Estimates, from a fitted model

# ML-estimated fundamental gap [electron volts]; ML-estimated highest phonon frequency [cm⁻¹]; ML-estimated bulk modulus B [GPa]
YbTeBiO6 is 2.99 744 118
InAs$_{0.56}$P$_{0.44}$ is 0.80 316 62
Cs$_{2}$Mg$_{0.8}$Cd$_{0.2}$Sn$_{3}$Se$_{8}$ is 1.92 306 18.1
PrAgTe$_{2}$ is 1.14 145 46.2
Rb2ZnBi(SH)S3 is 2.27 1038 21.4
Na$_{10}$Sn$_{4}$Hg$_{4}$S$_{17}$ is 2.39 379 26.2
Y$_{1.07}$In$_{0.93}$Se$_{3}$ is 1.74 244 38.6
Bi3BTe0.92Pd0.08O9 is 2.40 1101 70
Li$_{2}$MgGeS$_{4}$ is 3.43 446 43.9
LiCl0.92Br0.08 is 8.62 231 33.4
P-1 CsNa3WO5 is 3.93 852 45.8
In0.96Lu0.04SnAsSe is 0.53 228 37.5
Na$_{0.42}$K$_{0.58}$Ag$_{2}$PS$_{4}$ is 2.89 544 43.4
Cd0.96Hg0.04Te is 1.31 151 40.7
CsMo$_{2}$AsO$_{8}$ is 2.98 1009 26.1
Ca$_{6}$In$_{3}$Sn$_{2}$As$_{3}$Se$_{17}$ is 1.73 274 38.9
Ga$_{1.19}$Sb$_{0.81}$Te$_{0.003}$ is 0.59 233 55
AgInPbSe3 is 1.14 194 35.4
K3Sb2Br9 is 2.48 213 13.7
Pb$_{0.96}$Nb$_{0.04}$Te$_{0.55}$Se$_{0.35}$S$_{0.1}$ is 0.33 74.3 44.7
Cs$_{3}$In$_{2}$Br$_{9}$ (#194) is 3.57 223 11.4
germanium antimonide (GeSb) is 0.63 214 40.8
GaAs$_{0.58}$P$_{0.42}$ is 1.93 364 80
K$_{0.06}$Na$_{3.94}$ZnGe$_{2}$Se$_{6}$ is 2.48 296 28.6